# Output of a DFT surrogate (not calculations)

ML-r2SCAN gives CaGeAs2 [Pc] a r2SCAN high-frequency relative permittivity of 11.
ML-HSE06 predicts that CdIn2S4 [I-42m] has a high-frequency relative permittivity of 5.3.
ML-r2SCAN gives Cu9Nb3S2Se4Te6 [R3m] a high-frequency relative permittivity of 8.
ML-HSE06 predicts that HgCdS2 [R-3m] has a high-frequency relative permittivity of 6.1.
ML-r2SCAN gives Mg16Sr7SnSe8S16 [Pm] a r2SCAN high-frequency relative permittivity of 4.6.
ML-r2SCAN gives BaGa4O12Sb2 [I4/m] a high-frequency relative permittivity of 3.7.
ML-r2SCAN predicts that C18H15Cl6NO5 [P1] has a r2SCAN high-frequency relative permittivity of 2.7.
ML-HSE06 predicts that LiFe2Br8 [P-1] has a high-frequency relative permittivity of 4.2.
ML-r2SCAN predicts that P7Sr [P2_1/c] has a high-frequency relative permittivity of 9.
ML-r²SCAN+U and HSE06 predicts that Sc3AlCr2Rh6O18 [P1] has a high-frequency relative permittivity of 5.9.
ML-HSE06 gives IrLi4O5 [P-1] a high-frequency relative permittivity of 4.9.
ML-r²SCAN+U and HSE06 gives Cl6CoKMn [P1] a high-frequency relative permittivity of 3.3.
ML-r2SCAN predicts that CdInAsTe [Pmn21] has a r2SCAN high-frequency relative permittivity of 10.
ML-HSE06 predicts that Cl8MoW [P-1] has a high-frequency relative permittivity of 4.2.
ML-r²SCANh predicts that AgBiP2O7 [P21/c] has a high-frequency relative permittivity of 3.3.
ML-r2SCAN predicts that C12H9Br3N2Zn [P-1] has a high-frequency relative permittivity of 3.3.
ML-HSE06 predicts that LaMnO5Si [P4_1] has a high-frequency relative permittivity of 3.9.
ML-r2SCAN gives MnO4Tl3 [P6_3] a high-frequency relative permittivity of 5.3.
ML-HSE06 gives Np3TaNb2O18 [P21] a high-frequency relative permittivity of 4.2.
ML-r2SCAN predicts that Ca2Cd4Cl15Cs2K [P-42m] has a high-frequency relative permittivity of 2.8.
ML-HSE06 gives AlO4Ta [Pnc2] a high-frequency relative permittivity of 4.1.
ML-r2SCAN predicts that Lu2MgTe4 [Fd-3m] has a r2SCAN high-frequency relative permittivity of 7.0.
ML-r2SCAN predicts that RhScTe [F-43m] has a high-frequency relative permittivity of 15.
ML-HSE06 predicts that FeMnO6Y2 [P2_1/c] has a high-frequency relative permittivity of 5.1.